Learned estimates of DFT results for possibly hypothetical materials

BiLaBH₁₂N in #31, H vacancy defect; ML-HSE06 (remark: further charges may be stable); (+/0) donor level above the valence band 1.97 eV
InAu₂Lu₂ in #127, (201) slab; ML-RPBE; ΔE_C (RPBE) 2.86 eV
ordered CuIn₀.₅Ga₀.₅Te₂ in #121, (001) slab; ML-r2SCAN+rVV10; specific surface energy 0.45 J/m^2
CdGa2Br2Cl6 in P-1; ML-r2SCAN+rVV10; estimated energy band gap 3.85 eV